A fitted model's guesses for possibly hypothetical materials:

We ran ML-DFT (r2SCAN) on the AlSi–a-SiO2 interface (remark: a learned potential made the glass; this method failed a lab check) and found that its EWF is 3.9 eV. We ran ML-DFT (r2SCAN) on Mo3Pt on amorphous SiO2 (remark: a learned potential made the glass; this method failed a lab check) and found that its EWF is 4.3 eV. When crystalline Hf3AlC4 on amorphous Al2O3 is calculated with ML-DFT (r2SCAN) (remark: a learned potential made the glass; this method failed a lab check), the EWF is 3.7 eV. We ran ML-DFT (r2SCAN) on the crystalline Re–a-SiO2 interface (remark: a learned potential made the glass; this method failed a lab check) and found that its EWF is 4.5 eV. We ran ML-DFT (r2SCAN) on the WCu–a-HfO2 interface (remark: a learned potential made the glass; this method failed a lab check) and found that its EWF is 3.9 eV. We ran ML-DFT (r2SCAN) on the ZrTc–a-Al2O3 interface (remark: a learned potential made the glass; this method failed a lab check) and found that its EWF is 3.7 eV. We ran ML-DFT (r2SCAN) on the NiTi–a-HfO2 interface, interfacial oxygen 7 nm⁻² (remark: a learned potential made the glass; this method failed a lab check) and found that its EWF is 3.9 eV. When the largely disordered ScV–a-Al2O3 interface is calculated with ML-DFT (r2SCAN) (remark: a learned potential made the glass; this method failed a lab check), the EWF is 3.3 eV. We ran ML-DFT (r2SCAN) on the AlLu–a-HfO2 interface, interfacial oxygen 4.5 nm⁻² (remark: a learned potential made the glass; this method failed a lab check) and found that its EWF is 3.4 eV. When the ReTi–a-Al2O3 interface, interfacial oxygen 7 nm⁻² is calculated with ML-DFT (r2SCAN) (remark: a learned potential made the glass; this method failed a lab check), the EWF is 4.3 eV. When the crystalline Zn3AlC4–a-ZrO2 interface, interfacial oxygen 7 nm⁻² is calculated with ML-DFT (r2SCAN) (remark: a learned potential made the glass; this method failed a lab check), the EWF is 4.1 eV. We ran ML-DFT (r2SCAN) on the crystalline HfW–a-ZrO2 interface (remark: a learned potential made the glass; this method failed a lab check) and found that its EWF is 3.6 eV. We ran ML-DFT (r2SCAN) on the Ta3La–a-ZrO2 interface (remark: a learned potential made the glass; this method failed a lab check) and found that its EWF is 3.6 eV. When the crystalline Rh3Pt–a-HfO2 interface, interfacial oxygen 2 nm⁻² is calculated with ML-DFT (r2SCAN) (remark: a learned potential made the glass; this method failed a lab check), the EWF is 5.4 eV. We ran ML-DFT (r2SCAN) on the crystalline NbPt–a-ZrO2 interface, interfacial oxygen 7 nm⁻² (remark: a learned potential made the glass; this method failed a lab check) and found that its EWF is 4.4 eV. When the Zr3Mg–a-SiO2 interface is calculated with ML-DFT (r2SCAN) (remark: a learned potential made the glass; this method failed a lab check), the EWF is 3.4 eV. When the largely disordered Cr3Hf–a-ZrO2 interface, interfacial oxygen 2 nm⁻² is calculated with ML-DFT (r2SCAN) (remark: a learned potential made the glass; this method failed a lab check), the EWF is 3.6 eV. We ran ML-DFT (r2SCAN) on the crystalline IrN–a-ZrO2 interface (remark: a learned potential made the glass; this method failed a lab check) and found that its EWF is 4.6 eV. When the Hf3Bi–a-SiO2 interface is calculated with ML-DFT (r2SCAN) (remark: a learned potential made the glass; this method failed a lab check), the EWF is 4.0 eV. When the crystalline InWC2–a-ZrO2 interface is calculated with ML-DFT (r2SCAN) (remark: a learned potential made the glass; this method failed a lab check), the EWF is 4.3 eV. When the Ru3Bi–a-Al2O3 interface is calculated with ML-DFT (r2SCAN) (remark: a learned potential made the glass; this method failed a lab check), the EWF is 4.3 eV. When the Lu3Bi–a-Al2O3 interface is calculated with ML-DFT (r2SCAN) (remark: a learned potential made the glass; this method failed a lab check), the EWF is 3.4 eV. We ran ML-DFT (r2SCAN) on the crystalline Ti3NbC4–a-HfO2 interface (remark: a learned potential made the glass; this method failed a lab check) and found that its EWF is 4.4 eV. We ran ML-DFT (r2SCAN) on crystalline IrW on amorphous HfO2 (remark: a learned potential made the glass; this method failed a lab check) and found that its EWF is 4.4 eV.